Within ML-r2SCAN meta-GGA, Cr₂RhTe₄ in Fdd2 is found to have an unscreened plasma frequency of 1.73 eV.

NiPt₃Ti₆ in Pnnm was studied in ML-r2SCAN meta-GGA, where its unscreened plasma frequency equals 2.32 eV.

Within ML-r2SCAN meta-GGA, Sc₂Cu₁₇ in P6₃/mmc is found to have an unscreened plasma frequency of 4.37 eV.

Within ML-r2SCAN meta-GGA, Zn₃In₁₁ in Immm is found to have an unscreened plasma frequency of 7.36 eV.

Ca₆Ag₅S in Cmmm was studied in ML-r2SCAN meta-GGA, where its unscreened plasma frequency equals 3.99 eV.

HfCo₃Sn₂ in P3̄m1 was studied in ML-r2SCAN meta-GGA, where its unscreened plasma frequency equals 2.83 eV.

Within ML-r²SCAN+rVV10, Sr3Ca2As3 in I4mm is found to have an unscreened plasma frequency of 0.51 eV.

Within ML-r²SCAN, from the Fermi surface, SnPtSb in F4̄3m is found to have an average unscreened plasma frequency of 6.07 eV.